# Machine-learning estimates for known or invented materials (not simulated directly)

When CNi₄Zn₈ (Fm-3m) is calculated with ML-DFT (r2SCAN), the interband imaginary permittivity ε″ at 5 eV is 7.44. We ran ML-DFT (r2SCAN) on V₄GeSe₈ (F-43m) and found that its density ρ is 5.44 g/cm³.